Estimated by a model fitted to DFT

orthorhombic Pt₂Ge₃(100) on top of hexagonal TaB₂(0001) by surrogate r2SCAN+rVV10 -> work of interfacial separation 3.74 J m-2
hexagonal Zr(0001) on top of cubic Nb₃Sn(100) by surrogate r2SCAN+rVV10 -> work of interfacial separation 3.68 J m-2
α2-Ti₃Al(101̄0) on top of anti-ThCr2Si2-type Gd₂BiO₂(101) by surrogate r2SCAN+rVV10 -> work of interfacial separation 2.65 J m-2
Pt(111) on MoN(10−10) (δ-MoN structure) by surrogate r2SCAN+rVV10 (remark: this method has passed no lab check, and failed one on pairs that react) -> work of separation (WoS) 2.66 J m-2